Machine-learning estimates, not calculations

{"compound": "monoclinic cobalt monogermanide (110) deposited on tetragonal copper zinc germanium sulfide (001)", "method": "ML-r²SCAN+rVV10", "remark": "this method failed a lab check: work of separation", "work of separation per unit area [J m⁻²]": 1.1}
{"compound": "tetragonal VNi₃(112) deposited on cubic praseodymium hexaboride (111)", "method": "ML-r²SCAN+rVV10", "work of separation per unit area [J m⁻²]": 3.2}